# Predictions of a model fitted to DFT for known or invented materials (not first-principles results)

Calculations on tetragonal Ba5Ta4Ag5Ge5Mo6 (space group I4mm) with ML-DFT-r2SCAN yield an average acoustic velocity of 2.2 km s⁻¹.
With ML-DFT-r2SCAN, we obtain for TiNbCP (space group P-6m2) an average acoustic velocity of 5.6 km s⁻¹.